Estimates, from a fitted model

For each compound: ML-estimated heat of formation [eV/atom]; ML-estimated thermal conductivity [W/(m K)]; ML-estimated Debye temperature θ_D [kelvin]
Cr3Rh5 (Amm2), -0.12 24 428
LaIn, -0.59 13 184
Sb2O2C2, -0.27 4.9 186
CrN2, -0.38 56 1003
Sr4In6PtO15, -2.2 2.2 383
VSi, -0.52 22 651
FeSeCl, -0.72 3.5 216
Cs3ZnFe2Br11, -1.3 0.72 125